Machine-learning estimates, not calculations

Cmce CoGe2(110) on Fm-3m SrF2(110) by ML-estimated r2SCAN+rVV10 (remark: this method failed a lab check: work of separation) -> interfacial work of separation 0.54 J m⁻²
La(0001) (P6_3/mmc)/RbSmO2(0001) (R-3m) interface by ML-estimated r2SCAN+rVV10 (remark: this method failed a lab check: work of separation) -> interfacial work of separation 0.28 J m⁻²
Pm-3m RuAl(100) on P21/m ZrTe3(001) by ML-estimated r2SCAN+rVV10 -> interfacial work of separation 2.98 J m⁻²
TlInS2(10-12) (P6_3/mmc)/ZnS(110) (F-43m) interface by ML-estimated r2SCAN+rVV10 -> interfacial work of separation 0.61 J m⁻²
LaGa2(0001) (P6/mmm)/Al(111) (Fm-3m) interface by ML-estimated r2SCAN+rVV10 -> interfacial work of separation 2.12 J m⁻²
TaO2(100) (P4_2/mnm)/SnO2(110) (P4_2/mnm) interface by ML-estimated r2SCAN+rVV10 (remark: this method failed a lab check: work of separation) -> interfacial work of separation 1.95 J m⁻²
CoGe(100) (C2/m)/CoSi(110) (P2_13) interface by ML-estimated r2SCAN+rVV10 -> interfacial work of separation 3.25 J m⁻²
Hf2Si(001) (I4/mcm)/AlTaO4(010) (Pbcn) interface by ML-estimated r2SCAN+rVV10 (remark: this method failed a lab check: work of separation) -> interfacial work of separation 2.45 J m⁻²
LaZn5(10-10) (P6/mmm)/LaH2(110) (Fm-3m) interface by ML-estimated r2SCAN+rVV10 -> interfacial work of separation 1.86 J m⁻²
Cu3Al(001) (Pmmn)/Nb3Au(100) (Pm-3n) interface by ML-estimated r2SCAN+rVV10 -> interfacial work of separation 3.51 J m⁻²
P42/mnm NiF2(100) on P-4m2 CdZnTe2(001) [zincblende (100)] by ML-estimated r2SCAN+rVV10 -> interfacial work of separation 0.33 J m⁻²
ZrH2(112) (I4/mmm)/Si2CN4(100) (Aea2) interface by ML-estimated r2SCAN+rVV10 (remark: this method failed a lab check: work of separation) -> interfacial work of separation 2.03 J m⁻²